Estimated by a model fitted to DFT

Within ML-HSE06, Zn incorporated on the Si sublattice next to N incorporated on the O sublattice in alpha-quartz SiO$_2$ (P3$_2$21) is found to have an association energy ((N$_\text{O}$-Zn$_\text{Si}$)′′ from N$_\text{O}^{×}$ + Zn$_\text{Si}$′′, positive = bound) of 0.02 eV.

H in an interstitial position next to Cl in an interstitial position in 3C-SiC was studied in ML-HSE06, where its association energy ((Cl$_\text{i}$-H$_\text{i}$)$^{×}$ from Cl$_\text{i}^{•}$ + H$_\text{i}$′, positive = bound) equals 1.53 eV.

Fe in an interstitial position next to La incorporated on the Al sublattice in α-Al$_2$O$_3$ (R-3c) was studied in ML-HSE06, where its association energy ((La$_\text{Al}$-Fe$_\text{i}$)′′ from La$_\text{Al}^{×}$ + Fe$_\text{i}^{×}$ + 2 e⁻, positive = bound) equals 0.51 eV.

Within ML-HSE06, Li in an interstitial position next to a Ga-site vacancy in GaN is found to have an association energy ((V$_\text{Ga}$-Li$_\text{i}$)′′ from V$_\text{Ga}$′′′ + Li$_\text{i}^{•}$, positive = bound) of 3.37 eV.

Within ML-predicted HSE06, W on Hf's site next to interstitial Cu in monoclinic HfO2 (P21/c) (remark: shallow levels aren't counted) is found to have a triple donor level (3+/2+) below E$_c$ of 3.1 eV.

Within surrogate HSE06, Ti incorporated on the Ga sublattice next to Mo incorporated on the Ga sublattice in β-Ga$_2$O$_3$ (remark: shallow levels aren't counted) is found to have a transition level (4+/3+) above E$_v$ of 1.04 eV.

Ga on As's site next to Li on Ga's site in zinc-blende GaAs (F-43m) was studied in ML-HSE06, where its association energy ((Ga$_\text{As}$-Li$_\text{Ga}$)′ from Ga$_\text{As}^{×}$ + Li$_\text{Ga}$′, positive = bound) equals 1.09 eV.

Within ML-estimated HSE06, La incorporated on the Ti sublattice next to C incorporated on the O sublattice in rutile TiO$_2$ is found to have an association energy (E$_F$ at midgap, positive = bound) of 0.75 eV.

Vacancy-assisted diffusion of substitutional Al on C sites in rock-salt TaC (Fm-3m) was studied in surrogate r²SCAN, where its migration barrier equals 4.32 eV.

Nb incorporated on the Zr sublattice next to Mg incorporated on the Zr sublattice in monoclinic ZrO$_2$ was studied in surrogate HSE06, where its association energy (neutral defects, positive = bound) equals 2.46 eV.

Cu in an interstitial position next to Zr incorporated on the Y sublattice in cubic Y$_2$O$_3$ was studied in estimated HSE06 (remark: shallow levels aren't counted), where its double acceptor level (1−/2−) above E$_v$ equals 5.55 eV.

F in an interstitial position next to Cu in an interstitial position in Si was studied in ML-predicted HSE06, where its association energy (neutral defects, positive = bound) equals 1.43 eV.

Within estimated r²SCAN, vacancy-assisted diffusion of substitutional C on N sites in β-Si$_3$N$_4$ (P6$_3$/m) (charge state +2) is found to have a migration barrier of 4.07 eV.

Within estimated r²SCAN, Ba migration by the vacancy mechanism in GaP (F-43m) (zinc-blende, on Ga's site, paired with a vacancy of Ga, charge -4) is found to have a migration barrier of 2.47 eV.

Within surrogate HSE06, Zn on Ge's site next to a vacancy of Ge in diamond-cubic Ge (Fd-3m) is found to have an association energy ((Zn$_\text{Ge}$-V$_\text{Ge}$)$^{×}$ from Zn$_\text{Ge}$′′ + V$_\text{Ge}^{×}$ + 2 h⁺, positive = bound) of 1.34 eV.

S incorporated on the O sublattice next to As incorporated on the La sublattice in hexagonal La$_2$O$_3$ was studied in estimated HSE06 (remark: shallow levels aren't counted), where its transition level (2+/0) above E$_v$ equals 2.72 eV.

Within estimated HSE06, Be in an interstitial position next to C incorporated on the O sublattice in bixbyite In$_2$O$_3$ is found to have an association energy ((C$_\text{O}$-Be$_\text{i}$)$^{••••••}$ from C$_\text{O}^{••••}$ + Be$_\text{i}^{••}$, positive = bound) of -2.37 eV.

Within surrogate HSE06, Sn incorporated on the Al sublattice next to In incorporated on the Al sublattice in AlN is found to have an association energy ((In$_\text{Al}$-Sn$_\text{Al}$)$^{•}$ from In$_\text{Al}^{×}$ + Sn$_\text{Al}^{•}$, positive = bound) of -0.04 eV.

Within ML-HSE06, Si incorporated on the Ga sublattice next to Sc incorporated on the Ga sublattice in InGaZnO$_4$ (P2/m) (an ordered alloy) is found to have an association energy ((Sc$_\text{Ga}$-Si$_\text{Ga}$)$^{•}$ from Sc$_\text{Ga}^{×}$ + Si$_\text{Ga}^{•}$, positive = bound) of 0.13 eV.

Within ML-estimated HSE06, interstitial C next to interstitial N in zinc-blende SiGe (F-43m) (an ordered alloy) is found to have an association energy (E$_F$ at midgap, positive = bound) of 2.11 eV.

Within surrogate HSE06, vacancy-assisted diffusion of substitutional C on O sites in bixbyite Sc$_2$O$_3$ (Ia-3) (charge state 0) is found to have a migration barrier of 2.05 eV.

Within surrogate HSE06, Ga on Si's site next to interstitial Ni in Si2N2O (Cmc21) (remark: shallow levels aren't counted) is found to have a transition level (1−/3−) below E$_c$ of 0.07 eV.

K in an interstitial position next to H in an interstitial position in α-CaF$_2$ was studied in estimated HSE06, where its association energy ((H$_\text{i}$-K$_\text{i}$)$^{••}$ from H$_\text{i}^{•}$ + K$_\text{i}^{•}$, positive = bound) equals -0.23 eV.

Within estimated r²SCAN, Au diffusing interstitially in AlAs (charge state +1) is found to have a migration barrier of 0.43 eV.

Mn incorporated on the Hf sublattice next to Al incorporated on the Hf sublattice in HfZrO$_4$ (Pc) (an ordered alloy) was studied in surrogate HSE06, where its association energy (neutral defects, positive = bound) equals 0.61 eV.

Within surrogate HSE06, Mg on Zn's site next to a vacancy of Te in ZnTe (F-43m) is found to have an association energy (neutral defects, positive = bound) of 0.35 eV.

Within ML-predicted HSE06, Cu in an interstitial position next to Be in an interstitial position in alpha-quartz GeO$_2$ is found to have an association energy (E$_F$ at the CBM, positive = bound) of 0.89 eV.

Within ML-r²SCAN, Al diffusing interstitially in bulk 2H-MoS$_2$ (P6$_3$/mmc) (charge state +3) is found to have a migration barrier of 1.26 eV.

Within ML-HSE06, Y incorporated on the Zn sublattice next to Al incorporated on the Zn sublattice in ZnO is found to have an association energy (neutral defects, positive = bound) of -0.42 eV.

Within ML-estimated HSE06, Se incorporated on the S sublattice next to O incorporated on the S sublattice in 2H-WS$_2$ is found to have an association energy (neutral defects, positive = bound) of 0.01 eV.

Te at a substitutional site next to P at a substitutional site in diamond (C) was studied in ML-predicted HSE06 (remark: shallow levels aren't counted), where its double donor level (2+/1+) above E$_v$ equals 1.73 eV.

Vacancy-assisted diffusion of substitutional Al on In sites in InP (charge state -3) was studied in surrogate r²SCAN, where its migration barrier equals 2.28 eV.